ML estimates for real and hypothetical materials (not simulated directly)

formula & symmetry & system & functional & remark & result \\
\hline
glassy HfO₂-B₂O₃-Ta₂O₅-SiO₂ (molar ratio 49.4:13.9:12.7:24.1) & - & - & ML-r²SCAN+rVV10 & a learned potential made the glass & Young's modulus E 88 GPa \\
magnesium hafnium oxide Mg₂Hf₅O₁₂ & No. 2 & (010) facet, from the bulk band edges & ML-DFT-HSE06 & - & valence band maximum below the vacuum level 7.94 eV \\
Ra₃BN₃ & No. 123 & Nᵢ & ML-DFT-HSE06 & further charges may be stable & acceptor level (0/−) above Ev 0.82 eV \\
tantalum niobium silicide TaNbSi & No. 129 & paired Nb-on-Ta and Ta-on-Nb antisites, charge: 0 & ML-DFT-r2SCAN & - & defect formation energy E_form of a closely spaced antisite pair 0.18 eV \\
zinc telluride (001)–iron tetraboride interface & - & - & ML-r²SCAN with HSE06 band edges & this method failed a lab check & ΦBn 1.20 eV \\
Hf₃NiGe₂Ru & No. 187 & - & ML-r²SCAN, from the Fermi surface & - & directionally averaged Drude plasma energy 3.26 eV \\
(010) ordered Mg₀.₄Zn₀.₆Te₀.₂S₀.₈ surface & No. 1 & - & ML-DFT-r2SCAN & - & surface energy per unit area 0.45 J m⁻² \\
Mg₀.₀₆₂₅Cd₀.₀₆₂₅Zn₀.₈₇₅O/AlGaN (Al fraction 0.6875) heterojunction, pseudomorphic on GaN(10−10) & - & - & ML-HSE06 + SOC & this method failed a lab check & conduction band offset Ec(Al₀.₆₈₇₅Ga₀.₃₁₂₅N) − Ec(Mg₀.₀₆₂₅Cd₀.₀₆₂₅Zn₀.₈₇₅O) 1.15 eV \\
cadmium yttrium titanium oxide Cd₃Y₂Ti₃O₁₂ & No. 230 & - & ML-G0W0 with spin-orbit coupling & - & predicted bandgap 4.90 eV \\
(10-2) Ge₃Se₂S surface & No. 5 & - & ML-r²SCAN+rVV10 & - & valence band maximum below the vacuum level 5.08 eV \\
amorphous alumina–crystalline HfTaN₂ interface, with 4.5 interfacial O atoms per nm² & - & - & ML-DFT-r2SCAN & a learned potential made the glass; this method failed a lab check & effective metal work function 4.50 eV \\
Td-WTe₂–monolayer WSSe (S side down) interface & - & - & ML-r²SCAN+rVV10 & - & work per unit area to rigidly separate the interface 0.26 J m⁻² \\
(010) C₇H₁₃NO₄ surface & No. 7 & from the bulk band edges & ML-DFT-r2SCAN & - & valence band maximum below the vacuum level 6.26 eV \\
CrMgAs₂O₇ & No. 14 & at 300 K & ML-r²SCAN+U & - & κL (isotopically pure) 4.0 W/(m K) \\
LaScO2Se & Cmcm & - & ML-DFT-r2SCAN & - & ε∞ 5.66 \\
hafnium nickel gallium arsenide Hf₂Ni₂GaAs & No. 122 & - & ML-DFT-r2SCAN & - & G 88 GPa \\
calcium iridium bismuth oxide Ca₄Ir₃BiO₁₄ & No. 5 & - & ML-r²SCAN+U & - & G 63 GPa \\
P63/mmc InGaO3(0001) on Fmmm Rb2P3(001) & - & - & ML-r²SCAN+rVV10 with HSE06 band edges & - & valence band offset Ev(InGaO₃) − Ev(Rb₂P₃) -3.67 eV \\
film of Ca₃VN₃ (010) on trigonal lanthanum oxide (01-11), lattice match 2 & - & - & ML-r²SCAN+rVV10 & this method failed a lab check & work of separation per unit area 1.05 J m⁻² \\
germanium (001)–TiGa₃ interface & - & - & ML-r²SCAN with HSE06 band edges & this method failed a lab check & ΦBn 0.51 eV \\
amorphous SiO₂–HfO₂ dielectric stack incorporating a layer of Sc–Ca–O with cation fractions of 75% Sc and 25% Ca & - & - & ML-DFT-r2SCAN & a learned potential made the glass; this method failed a lab check; the HfO2 is largely crystalline & change in threshold voltage -0.333 V \\
intermetallic Sc₃Ni₂La₄ & No. 174 & - & ML-DFT-r2SCAN & - & compression modulus 44.5 GPa \\
cadmium gallium sulfide Cd₂Ga₂S₅ & No. 164 & (0001) facet, from the bulk band edges & ML-r²SCAN+rVV10 & - & valence band maximum below the vacuum level 5.36 eV \\
MoSiAs & P4/nmm & (001) surface & ML-DFT-r2SCAN & - & DFT-r2SCAN adsorption energy of atomic fluorine 0.10 eV \\
Fe2MnIn & I4mm & Fe migration by the interstitial mechanism, path: the easiest & ML-r²SCAN on a learned potential's paths & - & activation barrier for hopping 0.38 eV \\
Cu2GeS3 & Cc & Al on Ge's site & ML-DFT-HSE06 & further charges may be stable & acceptor level (0/−) above Ev 0.05 eV \\
glassy SnO₂-GeO₂-ZnO (molar ratio 70:17:13) & - & - & ML-r²SCAN+rVV10 & a learned potential made the glass & Young's modulus E 115 GPa \\
calcium cadmium indium oxide CaCdIn₂O₅ & No. 35 & Ca_In & ML-DFT-HSE06 & further charges may be stable & acceptor level (0/−) above Ev 0.50 eV \\
Zr₃BaO₄N₂ & No. 8 & - & ML-DFT-r2SCAN & - & effective mass of a hole (m*h) 2.59 m_e \\
C₄H₁₈Cl₆Hg₃N₂O₂Se₂ & No. 2 & - & ML-DFT-HSE06 & - & predicted bandgap 3.78 eV \\
(10-10) intermetallic La₆PaCo₁₂Cu₃ surface & No. 147 & - & ML-DFT-r2SCAN & - & surface energy per unit area 1.17 J m⁻² \\
chalcopyrite SnMgP₂ & - & Snᵢ, in the growth that favours it most & ML-r²SCAN+rVV10 with HSE06 band edges & further charges may be stable & defect formation enthalpy with the Fermi energy at midgap 3.17 eV \\